Within ML-r²SCAN, the LaSi₂–SiGe(001) interface is found to have an interfacial energy of 0.65 J/m2.
the V₃Si–AlGaN₂(000-1) interface was studied in ML-r²SCAN, where its interfacial energy equals 0.73 J/m2.
the Ti₃Ir–InGaAs₂(110) interface was studied in ML-r²SCAN, where its interfacial energy equals 0.08 J/m2.
Within ML-r²SCAN, the Hf₅Si₃–InGaP₂(001) interface is found to have an interfacial energy of -0.05 J/m2.